According to ML-r²SCAN with HSE06 band edges, an arsenic vacancy (VAs) in ZnAlAsTe [R3m] (remark: further charges may be stable) has an ε(0/-) − Ev of 1.08 eV.